65SiO<sub>2</sub>·35CaO glass by ML-r2SCAN with HSE06's shift (remark: a learned potential made the glass; this method failed a lab check) → estimated Tauc-plot optical bandgap 6.53 eV
Ag2AlAsS4 (Pmn21) by ML-DFT (r2SCAN) → hole effective mass 0.98 m_e
ordered Ba<sub>0.8</sub>Sr<sub>0.2</sub>O (No. 87), La replacing Sr (La<sub>Sr</sub>), growth conditions giving the lowest defect formation energy by ML-r2SCAN with HSE06 band edges (remark: further charges may be stable) → defect formation energy E^f for a mid-gap Fermi level -1.92 eV
(10-12)-oriented NiGaZn<sub>2</sub> surface (No. 164) by ML-RPBE → OH adsorption energy (RPBE) -0.12 eV
(110)-oriented Fe<sub>2</sub>CuAg surface (No. 123) by ML-r2SCAN+rVV10 → work function Φ 4.43 eV
amorphous SiO<sub>2</sub>/HfO<sub>2</sub> with a mixed-oxide dipole layer (50% Mg, 50% Zr) by ML-DFT (r2SCAN) (remark: a learned potential made the glass; this method failed a lab check; the HfO2 is largely crystalline) → V<sub>t</sub> shift -0.186 V
Na<sub>15</sub>CuTa<sub>16</sub>O<sub>48</sub> (No. 2) by ML-r2SCANh → estimated energy gap 2.04 eV
Co3Ta2O8 (I41/a) by ML-hybrid DFT (HSE06) → estimated energy gap 3.82 eV
ZnRu<sub>2</sub>Sn (No. 123) by ML-hybrid DFT (HSE06) → estimated energy gap 0.00 eV
non-crystalline Fe<sub>82</sub>Ga<sub>8</sub>P<sub>10</sub> by ML-DFT (r2SCAN) (remark: a learned potential made the glass) → density ρ 7.40 g/cm³
MoP2S (P-1), (101) surface by ML-DFT (r2SCAN) → work function Φ 4.97 eV
Li<sub>3</sub>In<sub>9</sub>Sb<sub>4</sub>As<sub>2</sub>Se<sub>6</sub> (No. 31), at a temperature of 300 K by ML-r2SCAN+rVV10 → monoisotopic lattice thermal conductivity 3.7 W/m·K
Pb<sub>47</sub>Si<sub>23</sub>As<sub>30</sub> glass by ML-r2SCAN+rVV10 (remark: a learned potential made the glass) → density ρ 6.93 g/cm³
iridium oxide (110) (P4<sub>2</sub>/mnm)/copper tantalum sulfide (110) (P-43m) by ML-r2SCAN+rVV10 (remark: this method failed a lab check) → work of separation W<sub>sep</sub> 1.39 J/m²
CaHo<sub>2</sub>Se<sub>4</sub> (No. 10) by ML-hybrid DFT (HSE06) (remark: 4f levels left out) → estimated energy gap 1.93 eV
SmNdO<sub>3</sub> (No. 62) by ML-PBE0 → high-frequency dielectric constant 4.05